A fitted model's guesses for possibly hypothetical materials (not simulated directly).

crystal	space group	method	hole density-of-states effective mass [m0]
K$_3$PuO$_4$	Cmmm	ML-DFT (r2SCAN)	11.1